Al2TiO5 (aluminum titanate) (space group Cmc21) / ML-DFT-HSE06 / electronic zero-frequency reflectivity R(0) 0.10
MgZnTe2 (space group P3m1) / ML-r2SCAN and r2SCAN+rVV10 / electronic zero-frequency reflectivity R(0) 0.18
Bi6SeS2O18 (space group P21212) / ML-r2SCAN and r2SCAN+rVV10 / electronic zero-frequency reflectivity R(0) 0.13
Ge3Sb4 (space group P63/m) / ML-DFT-r2SCAN / electronic zero-frequency reflectivity R(0) 0.43
Na2Ga4O7 (space group P-31m) / ML-DFT-HSE06 / electronic zero-frequency reflectivity R(0) 0.08
RbTiIO6 (space group P1) / ML-DFT-HSE06 / electronic zero-frequency reflectivity R(0) 0.08
InScTe3 (space group Cmc21) / ML-DFT-HSE06 / electronic zero-frequency reflectivity R(0) 0.25
pyrochlore holmium pyrogermanate / ML-DFT-HSE06 / electronic zero-frequency reflectivity R(0) 0.11
MgIn2GeN4 (space group I-42m) / ML-DFT-r2SCAN / electronic zero-frequency reflectivity R(0) 0.18
SbLuO4 (space group P2/c) / ML-DFT-HSE06 / electronic zero-frequency reflectivity R(0) 0.10
Sr2GeSiN4 (space group I-4) / ML-DFT-HSE06 / electronic zero-frequency reflectivity R(0) 0.14
Cu4O(SeO3)3 (space group P-1) / ML-r2SCAN and HSE06 / electronic zero-frequency reflectivity R(0) 0.09
Ba2SnGe2O7 (space group P-421m) / ML-DFT-HSE06 / electronic zero-frequency reflectivity R(0) 0.08
InAlSb2S8 (space group P222) / ML-DFT-HSE06 / electronic zero-frequency reflectivity R(0) 0.16
C13H32Br2N2O2 (space group P4bm) / ML-DFT-HSE06 / electronic zero-frequency reflectivity R(0) 0.050
MnBr2S2 (space group C2/m) / ML-DFT-HSE06 / electronic zero-frequency reflectivity R(0) 0.24
K2NaZn2CoF10 (space group I4/mmm) / ML-DFT-HSE06 / electronic zero-frequency reflectivity R(0) 0.040
BaCa3Ti4O12 (space group Pm) / ML-DFT-HSE06 / electronic zero-frequency reflectivity R(0) 0.15
Pb2LaTcO6 (space group C2/m) / ML-r2SCAN and HSE06 / electronic zero-frequency reflectivity R(0) 0.19
brownmillerite barium indate / ML-DFT-r2SCAN / electronic zero-frequency reflectivity R(0) 0.12
Be3Zn3Si9N16 (space group I-4) / ML-DFT-r2SCAN / electronic zero-frequency reflectivity R(0) 0.13
ZnCd3FeWO8 (space group F-43m) / ML-DFT-HSE06 / electronic zero-frequency reflectivity R(0) 0.14
Ca2Mn4Co3O6 (space group C2/c) / ML-PBEsol+U / electronic zero-frequency reflectivity R(0) 0.23
Al2GeO4 (space group Ama2) / ML-DFT-r2SCAN / electronic zero-frequency reflectivity R(0) 0.08